Surrogate-model predictions

formula, method, remark, work of separation [J/m²]
P-3m1 Ta2C(0001) on P4/nmm SrTiN2(001), ML-predicted r²SCAN+rVV10, this method failed a lab check: work of separation, 1.23